Properties predicted by machine learning for known or invented materials (not simulated directly).

According to ML-r²SCAN+D3, non-crystalline GaSiSe (atomic ratio Ga:Si:Se = 5:9:86) (remark: a learned potential made the glass) has an estimated E_g excluding tail states of 1.60 eV.
At the ML-DFT-r2SCAN level, amorphous Al51Mg30Si10Ti9 oxide (remark: a learned potential made the glass) shows an estimated E_g (with band tails) of 3.39 eV.
At the ML-DFT-HSE06 level, a-(SiO2)0.964(La2O3)0.036 (remark: a learned potential made the glass) shows an estimated E_g (with band tails) of 6.15 eV.
At the ML-DFT-HSE06 level, non-crystalline Ge–O–N (36.7 at.% Ge, 43 at.% O and 20.3 at.% N) (remark: a learned potential made the glass) shows an estimated E_g (with band tails) of 3.36 eV.
According to ML-DFT-HSE06, amorphous Ge37Te45Se18 (remark: a learned potential made the glass) has an estimated E_g excluding tail states of 1.38 eV.
At the ML-DFT-HSE06 level, non-crystalline La12Ta9.9Al9.9Si3.5O64.7 (remark: a learned potential made the glass) shows an estimated E_g (with band tails) of 5.28 eV.
At the ML-DFT-HSE06 level, non-crystalline GeSi (atomic ratio Ge:Si = 87:13) (remark: a learned potential made the glass) shows an estimated E_g excluding tail states of 1.63 eV.
At the ML-DFT-r2SCAN level, amorphous Si89Ti11 oxide (remark: a learned potential made the glass) shows an estimated E_g (with band tails) of 4.07 eV.
At the ML-DFT-r2SCAN level, non-crystalline Si21.03Y13.9Ti0.71O64.35 (remark: a learned potential made the glass) shows an estimated E_g (with band tails) of 4.03 eV.
According to ML-DFT-HSE06, amorphous As89Al11 oxide (remark: a learned potential made the glass) has an estimated E_g (with band tails) of 4.46 eV.
At the ML-DFT-r2SCAN level, non-crystalline Si18.2Al11.3Y6.9O63.6 (remark: a learned potential made the glass) shows an estimated E_g (with band tails) of 4.62 eV.
According to ML-r²SCAN+D3, non-crystalline GaSiTeSe (atomic ratio Ga:Si:Te:Se = 6:11:34:49) (remark: a learned potential made the glass) has an estimated E_g excluding tail states of 1.23 eV.
At the ML-DFT-r2SCAN level, amorphous Al61Y22Si10Ta7 oxide (remark: a learned potential made the glass) shows an estimated E_g (with band tails) of 4.24 eV.
According to ML-DFT-HSE06, non-crystalline Si–Sc–O–N (24.9 at.% Si, 11.2 at.% Sc, 58.1 at.% O and 5.7 at.% N) (remark: a learned potential made the glass) has an estimated E_g (with band tails) of 4.83 eV.
According to ML-DFT-HSE06, non-crystalline SiAsSbSe (atomic ratio Si:As:Sb:Se = 13:17:26:44) (remark: a learned potential made the glass) has an estimated E_g excluding tail states of 1.90 eV.
At the ML-DFT-HSE06 level, non-crystalline GaAsTe (atomic ratio Ga:As:Te = 7:28:65) (remark: a learned potential made the glass) shows an estimated E_g excluding tail states of 1.30 eV.
At the ML-DFT-HSE06 level, non-crystalline GeSe (atomic ratio Ge:Se = 12:88) (remark: a learned potential made the glass) shows an estimated E_g excluding tail states of 2.31 eV.
At the ML-r²SCAN+D3 level, non-crystalline GaGeSiCTe (atomic ratio Ga:Ge:Si:C:Te = 12:11:11:23:43) (remark: a learned potential made the glass) shows an estimated E_g excluding tail states of 1.36 eV.
According to ML-DFT-HSE06, non-crystalline Ge13.7Y10.4Ta9.4O66.5 (remark: a learned potential made the glass) has an estimated E_g (with band tails) of 4.94 eV.
According to ML-DFT-HSE06, non-crystalline La31.2Sr11O57.8 (remark: a learned potential made the glass) has an estimated E_g (with band tails) of 4.36 eV.
According to ML-r²SCAN+D3, non-crystalline GaGeS (atomic ratio Ga:Ge:S = 5:28:67) (remark: a learned potential made the glass) has an estimated E_g excluding tail states of 2.26 eV.
According to ML-r²SCAN+D3, non-crystalline AsS (atomic ratio As:S = 23:77) (remark: a learned potential made the glass) has an estimated E_g excluding tail states of 2.20 eV.
According to ML-DFT-r2SCAN, amorphous Mg41Al40Si10Ti9 oxide (remark: a learned potential made the glass) has an estimated E_g (with band tails) of 3.47 eV.
At the ML-DFT-HSE06 level, amorphous Si89Hf11 oxide (remark: a learned potential made the glass) shows an estimated E_g (with band tails) of 6.14 eV.